ML estimates for materials that may not exist

## hexagonal Sr20YZr3Al5Si15 (space group P-6m2)
ML-DFT-r2SCAN results
plasma energy ħω_p: 1.23 eV

## monoclinic La3Co2CuIr (space group C2/m)
ML-DFT-r2SCAN results
plasma energy ħω_p: 2.01 eV